The Ca_S–S_Ca double antisite in orthorhombic Nb2CaS10 (space group P2_12_12) (charge: 0) was studied in ML-r²SCAN+rVV10, where its close anti-site pair energy equals 2.7 eV.

Within ML-r²SCAN+rVV10, the As_Cd–Cd_As double antisite in monoclinic As2CdS4 (space group P2_1/c) (charge: 0) is found to have a close anti-site pair energy of 1.5 eV.

Within ML-r2SCAN, the C_Eu–Eu_C double antisite in monoclinic C12H8Eu2N4O14 (space group C2/c) (charge: 0) is found to have a close anti-site pair energy of 4.3 eV.

The Rh_Nb–Nb_Rh double antisite in orthorhombic NbRh3Sn2 (space group Imma) (charge: 0) was studied in ML-r2SCAN, where its close anti-site pair energy equals 1.2 eV.

The Pt_In–In_Pt double antisite in orthorhombic CaPtIn (space group Pnma) (charge: 0) was studied in ML-r2SCAN, where its close anti-site pair energy equals 1.7 eV.

The Cu_Mg–Mg_Cu double antisite in monoclinic CuMg2MoO6 (space group P2_1/c) (charge: 0) was studied in ML-r2SCAN, where its close anti-site pair energy equals 0.3 eV.

Within ML-r2SCAN, the Sc_Y–Y_Sc double antisite in tetragonal Y4ScRh5 (space group P4/mmm) (charge: 0) is found to have a close anti-site pair energy of 0.0 eV.

The Ge_Ti–Ti_Ge double antisite in orthorhombic TiGe2 (space group Cmcm) (charge: 0) was studied in ML-r2SCAN, where its close anti-site pair energy equals 3.1 eV.

Within ML-r2SCAN, the Rb_Ba–Ba_Rb double antisite in trigonal Rb3KBa2Cu2 (space group P3) (charge: 0) is found to have a close anti-site pair energy of -0.1 eV.

Within ML-r²SCAN+U, a single Sn ↔ V site swap in monoclinic SnVO4 (space group C2/m) (charge: 0) is found to have a close anti-site pair energy of 0.5 eV.

The Bi_Sc–Sc_Bi double antisite in monoclinic Sc2Pd5Bi3 (space group Pc) (charge: 0) was studied in ML-r2SCAN, where its close anti-site pair energy equals 1.1 eV.

Within ML-r2SCAN, Rh and V on each other's sites in V3Cu2Rh (space group P1) (charge: 0) is found to have a close anti-site pair energy of 0.2 eV.

Within ML-r2SCAN, Ca and Au on each other's sites in CaAu2In5 (space group Immm) (charge: 0) is found to have a close anti-site pair energy of 1.6 eV.

The Ca_Bi–Bi_Ca double antisite in rhombohedral BaCaBi4O8 (space group R3m) (charge: 0) was studied in ML-r2SCAN, where its close anti-site pair energy equals -0.2 eV.

Within ML-r2SCAN, the La_Cu–Cu_La double antisite in orthorhombic La3Cu (space group Pnma) (charge: 0) is found to have a close anti-site pair energy of 2.1 eV.

The Si_Sc–Sc_Si double antisite in orthorhombic ScSi2 (space group Cmcm) (charge: 0) was studied in ML-r2SCAN, where its close anti-site pair energy equals 3.1 eV.

The Mo_Ag–Ag_Mo double antisite in hexagonal Ag9Mo4Co (space group P6_3/mmc) (charge: 0) was studied in ML-r2SCAN, where its close anti-site pair energy equals 1.6 eV.

Within ML-r2SCAN, the Mn_Mg–Mg_Mn double antisite in cubic MgMn2 (space group Fd-3m) (charge: 0) is found to have a close anti-site pair energy of 0.7 eV.

Within ML-r²SCAN+rVV10, the Ag_Sb–Sb_Ag double antisite in orthorhombic AgSbS3 (space group Pnma) (charge: 0) is found to have a close anti-site pair energy of 0.9 eV.

Within ML-r2SCAN, the Ga_In–In_Ga double antisite in monoclinic InGaS3 (space group Cc) (charge: 0) is found to have a close anti-site pair energy of 0.2 eV.

The Be_Cu–Cu_Be double antisite in tetragonal CuBe2SbTe4 (space group I-42m) (charge: 0) was studied in ML-r²SCAN+rVV10, where its close anti-site pair energy equals 0.0 eV.

The La_Ir–Ir_La double antisite in orthorhombic La2IrCu3 (space group Fmmm) (charge: 0) was studied in ML-r2SCAN, where its close anti-site pair energy equals 3.5 eV.

As and Y on each other's sites in Ca10Y15As9P6 (space group R3m) (charge: 0) was studied in ML-r2SCAN, where its close anti-site pair energy equals 4.2 eV.

Within ML-r2SCAN, the Co_Ge–Ge_Co double antisite in orthorhombic CoGeN2 (space group Pna2_1) (charge: 0) is found to have a close anti-site pair energy of 2.4 eV.

The Rh_Si–Si_Rh double antisite in orthorhombic Rh2Si (space group Pnma) (charge: 0) was studied in ML-r2SCAN, where its close anti-site pair energy equals 2.8 eV.

The Ir_Zr–Zr_Ir double antisite in cubic ZrIr3 (space group Pm-3m) (charge: 0) was studied in ML-r2SCAN, where its close anti-site pair energy equals 3.4 eV.

Within ML-r²SCAN+rVV10, Sn and Co on each other's sites in La6CoSn2 (space group P-62m) (charge: 0) is found to have a close anti-site pair energy of 0.9 eV.

Within ML-r2SCAN, the Li_Be–Be_Li double antisite in orthorhombic Li2BeSiS4 (space group Pmn2_1) (charge: 0) is found to have a close anti-site pair energy of 0.7 eV.

Within ML-r2SCAN, B and Al on each other's sites in Al3B5Ir2 (space group P4/mmm) (charge: 0) is found to have a close anti-site pair energy of 2.8 eV.

The Cd_In–In_Cd double antisite in orthorhombic In2CdSiSe4 (space group Pmn2_1) (charge: 0) was studied in ML-r2SCAN, where its close anti-site pair energy equals 0.2 eV.

The Bi_Pd–Pd_Bi double antisite in tetragonal Pd9Al2Bi (space group P4/mmm) (charge: 0) was studied in ML-r2SCAN, where its close anti-site pair energy equals 1.2 eV.

The Ta_Zr–Zr_Ta double antisite in rhombohedral Zr4Sc4TaN6 (space group R-3m) (charge: 0) was studied in ML-r2SCAN, where its close anti-site pair energy equals 0.1 eV.